Crystal; Symmetry; System; Method; Remark; Result
tetragonal LaY3Ag2; P4/mmm; -; ML-DFT (r2SCAN); -; interband ε2 (1.5 eV) 18
cubic Rb2ZrI6; Fm-3m; -; ML-r2SCAN+rVV10 shifted to the HSE06 gap; -; efficiency of an ideal solar cell 0.5 μm thick by direct absorption 8 %
AlxGa1−xN (x = 0.5)/InxAl1−xN (x = 0.0625) heterostructure, (0001) orientation, at the in-plane lattice constant of GaN; -; -; ML-HSE06 + SOC; -; predicted second layer's gap 4.8 eV
hexagonal Zr2ZnC; P6_3/mmc; -; ML-DFT (r2SCAN); -; vibrational free energy (200 K) 26 meV/atom
trigonal KPtIrO6; P-31c; -; ML-DFT (r2SCAN); -; vibrational free energy (600 K) -55 meV/atom
triclinic Tl3PbCl5; P-1; -; ML-r2SCAN+rVV10; -; widest phonon gap 8 cm-1
Pm-3m CoAl(110) on I-42m Cu2CdSiTe4(110); -; -; ML-r2SCAN+rVV10 with HSE06 band edges; this method failed a lab check; hole barrier 0.6 eV
orthorhombic Pd5Si; Cmcm; -; ML-DFT (r2SCAN); -; predicted band gap with spin-orbit coupling 0.0 eV
orthorhombic Gd2PtAgSn2; Pmc2_1; -; ML-DFT (r2SCAN); -; daylight through a 10 nm film 28 %
Fm-3m NaCl(100) on I-42d CuGaS2(103); -; -; ML-r2SCAN+rVV10 with HSE06 band edges; -; conduction offset (film less substrate) 1.7 eV
rhombohedral Hf2Sb3I2; R-3m; -; ML-r2SCAN+D4; -; volume 31 Å³/atom
monoclinic K3La2SmO6; C2/m; -; ML-r2SCAN+rVV10 shifted to the HSE06 gap; -; efficiency of an ideal solar cell 0.5 μm thick by direct absorption 0 %
IrGeTaO6; P42nm; neutral Ir vacancy, Ir-rich; ML-DFT (r2SCAN); -; change of net moment 2.0 μB
orthorhombic LaSb7Br16; Pnma; -; ML-r2SCAN+rVV10 shifted to the HSE06 gap; -; refractive index at 589 nm 2.7
monoclinic Rb2CeI4Cl2; C2/m; -; ML-r2SCAN+rVV10 shifted to the HSE06 gap; -; refractive index at 589 nm 2.3
ZrScTc2C3; R3; -; ML-DFT (r2SCAN); -; permittivity at 633 nm (ε2) 20